Estimates, from a fitted model

# ML-estimated low-frequency dielectric constant; ML-estimated modulus of elasticity [gigapascals]; ML-estimated melting point [kelvin]; ML-estimated thermal conductivity [W/(m K)]
Ho2Cr3Sb3S15, 27.0, 67, 1157, 1.17
Ni3Ga2O6, 10.0, 207, 2124, 9.5
I4K2Pt, 5.9, 14.7, 762, 0.72
Ba0.09Ca0.91TiO3, 354, 258, 2119, 3.57
Pr2Pb2S7, 33.8, 71, 1300, 0.72
Lu0.6Ho0.4VO4, 11.0, 144, 2008, 6.5
SrCoB3O7, 8.2, 156, 1471, 4.03
NdTiSbO6 (Pnma, #62), 22.2, 180, 1936, 3.72
Sr14Si5O24, 13.2, 117, 2156, 1.91
BaTa2O6, 51, 190, 2168, 2.54
Hf3SnTe8, 27.0, 46.5, 1383, 1.18
Sr3MgO4, 13.3, 154, 2281, 3.80
BaHf0.52Ti0.48O3, 59, 263, 2571, 4.66
BaSiSeO6, 8.7, 123, 1429, 3.65
PrLuGa2O6, 17.0, 204, 1982, 4.04
Rb3Ga2Cl9, 5.5, 14.6, 603, 0.72